Q: What does an ML model of a learned potential give for a-Si₀.₅₄Ti₀.₄₆O₂?
A: The specific mass is 2.86 g/cm^3.

Q: What does an ML model of a learned potential give for a-AlOxNy (O:N = 65:35)?
A: The specific mass is 3.00 g/cm^3.

Q: What does an ML model of a learned potential give for a-Al₀.₄₈Sr₀.₃Si₀.₂₂O₁.₄₆?
A: The specific mass is 3.27 g/cm^3.

Task: estimate the ML model of a learned potential result for amorphous Ge46Ga19S35.
Answer: specific mass 4.07 g/cm^3